Machine-learning estimates for real and hypothetical materials.

## La9P5Ga5 (P4/n), (001) surface
ML-RPBE results
CO adsorption energy using the revised PBE functional of Hammer, Hansen and Nørskov: -1.3 eV

## Na3Ge3AsSi2O14 (No. 1)
ML-r2SCAN results
bulk modulus B: 84 GPa

## monolayer WSe2 on CoSi2(110)
ML-r2SCAN+rVV10 results
unrelaxed work of adhesion: 0.5 J m-2

## YTl2Cs6Te4F23 (No. 10)
ML-r2SCAN+rVV10 results
E_f: -2.7 eV/atom

## monolayer MoSi2N4 on ZrC(100)
ML-r2SCAN+rVV10 with HSE06 band edges results
remark: this method failed a lab check
electron barrier height: 0.2 eV

## CoNiB (Pnma)
ML-r2SCAN results
plasma frequency ωp: 3.2 eV

## LaxY1−xLuO3 (x = 0.5)/PbHfxTi1−xO3 (x = 0.25) heterostructure, strained to SrTiO3 (001)
an ML model of a dielectric-dependent hybrid with spin–orbit coupling results
remark: this method failed a lab check
conduction band offset of the second layer with respect to the first layer: -3.5 eV

## GaY8Ag2 (No. 12)
ML-r2SCAN results
plasma frequency ωp: 1.7 eV

## NdNa2O4 (No. 84)
ML-r2SCAN+U results
bulk modulus B: 67 GPa

## RbMgH3 (rubidium magnesium hydride) (No. 5)
ML-r2SCAN results
effective mass (holes): 1.4 m₀

## TaIr on InGaP2(110)
ML-r2SCAN with HSE06 band edges results
remark: this method failed a lab check
electron barrier height: 0.7 eV

## KLi4Ca4As4O16F (No. 87)
ML-r2SCAN results
estimated band-gap energy: 5.0 eV

## NaEu(CO3)2 (Pmc21)
ML-r2SCAN results
estimated band-gap energy: 0.2 eV

## Ru2Pd4Ni9(11-3) surface (No. 15)
ML-r2SCAN results
work function Φ: 4.9 eV

## Au5Ag2Mn (No. 139), Ag/Au site exchange, charge: 0
ML-r2SCAN results
close anti-site pair energy: 0.0 eV

## Hf3Si2/gallium nitride (000-1) Schottky contact
ML-r2SCAN results
specific interfacial energy: 0.0 J m-2

## HgZr (No. 221), neutral point defect Vac_{Zr}, Zr-rich growth conditions
ML-r2SCAN results
ΔEf: 1.3 eV

## amorphous Zn28S36Te36
ML-r2SCAN+rVV10 results
remark: a learned potential made the glass
ρ: 4.6 g cm⁻³

## Sc6SnZr2 (C2/m)
ML-r2SCAN results
bulk modulus B: 68 GPa

## AlHg2CuS4 (No. 82), point defect Vac_{Cu}
ML-HSE06 results
remark: further charges may be stable
acceptor level (0/-) above Ev: 0.0 eV

## SiCu2BV2O8 (P-3), (0001) surface, from the bulk band edges
ML-r2SCAN+U results
ionization potential (IP): 4.9 eV

## glassy Ga31.1Al10.4O51.6N7
ML-r2SCAN results
remark: a learned potential made the glass
estimated band gap including tail states: 2.8 eV

## La2Ni3/silicon (111) Schottky contact
ML-r2SCAN with HSE06 band edges results
remark: this method failed a lab check
electron barrier height: 0.4 eV

## Cd2LuTaO6 (P21/c)
ML-r2SCAN results
CBM effective mass: 0.4 m₀

## Ti3Tc2Al (Fd-3m)
ML-r2SCAN results
bulk modulus B: 173 GPa

## Au5Ti4 (No. 229)
ML-r2SCAN results
plasma frequency ωp: 2.8 eV

## amorphous Zr54Sr23Hf16La7 oxynitride with 38% N
ML-r2SCAN results
remark: a learned potential made the glass
low-frequency dielectric constant: 22

## NdB2C2 (No. 127)
ML-r2SCAN results
intrinsic resistivity at 300 K: 16 μΩ-cm

## W (Pm-3n), dilute Rh solute
ML-r2SCAN results
ΔH_sol (elemental solute reference): 0.0 eV

## Si1−xGex (x = 0.5)/GaAs0.625P0.1875Sb0.1875 heterostructure, strained to Ge (110)
ML-HSE06 with spin–orbit coupling results
remark: this method failed a lab check
conduction band offset of the second layer with respect to the first layer: 0.2 eV

## Tl3Al13S21 (Cm)
ML-r2SCAN results
effective mass (holes): 4 m₀

## GdSiNbO6 (Pna21), neutral O vacancy, O-rich
ML-r2SCAN+U results
ΔEf: 6.1 eV